Machine-learning estimates, not calculations

Task: estimate the ML-estimated r²SCAN+rVV10 result for ZnO(0001)A (P6₃mc) with a WC(101̄1) (P6̄m2) overlayer (remark: this method failed a lab check: work of separation).
Answer: work of interfacial separation 3.39 J m-2

Task: estimate the ML-estimated r²SCAN+rVV10 result for YPt₃(111) (Pm3̄m) with a TaO₂(100) (P4₂/mnm) overlayer.
Answer: work of interfacial separation 2.27 J m-2

Q: What does ML-estimated r²SCAN+rVV10 give for BN(0001) (P6₃/mmc) with a Hf₃Al₃C₅(0001) (P6₃/mmc) overlayer (remark: this method failed a lab check: work of separation)?
A: The work of interfacial separation is 0.42 J m-2.

Task: estimate the ML-estimated r²SCAN+rVV10 result for the interface between Rh(111) and KBr(110) (rock salt type) (remark: this method failed a lab check: a work of adhesion's change between two substrates).
Answer: work of separation (WoS) 0.58 J m-2

Task: estimate the ML-estimated r²SCAN+rVV10 result for Gd₃BiO₃(001) (C2/m) with a GaSe(0001) (P6₃/mmc) overlayer.
Answer: work of interfacial separation 0.61 J m-2

Q: What does ML-estimated r²SCAN+rVV10 give for ScNiBi(110) (F4̄3m) with a Cr(110) (Im3̄m) overlayer (remark: this method failed a lab check: work of separation)?
A: The work of interfacial separation is 2.85 J m-2.

Q: What does ML-estimated r²SCAN+rVV10 give for TaGe₂(101̄0) (P6₂22) with a NiS(112̄0) (R3m) overlayer?
A: The work of interfacial separation is 2.24 J m-2.

Q: What does ML-estimated r²SCAN+rVV10 give for MgSiN₂(010) (Pna2₁) with an YAg(110) (Pm3̄m) overlayer (remark: this method failed a lab check: work of separation)?
A: The work of interfacial separation is 1.85 J m-2.

Q: What does ML-estimated r²SCAN+rVV10 give for SrZn₂As₂(0001) (P3̄m1) with a PbBr₂(001) (Pnma) overlayer?
A: The work of interfacial separation is 0.37 J m-2.

Task: estimate the ML-estimated r²SCAN+rVV10 result for InBr(110) (Cmcm) with a Nb₃Pt(110) (Pm3̄n) overlayer (remark: this method failed a lab check: work of separation).
Answer: work of interfacial separation 2.15 J m-2

Q: What does ML-estimated r²SCAN+rVV10 give for BN(0001) (P6₃/mmc) with a Zr₃GeO₈(001) (I4̄2m) overlayer?
A: The work of interfacial separation is 0.38 J m-2.

Task: estimate the ML-estimated r²SCAN+rVV10 result for InGaO₃(0001) (P6₃/mmc) with a Pd₂Si(0001) (P6̄2m) overlayer (remark: this method failed a lab check: work of separation).
Answer: work of interfacial separation 1.77 J m-2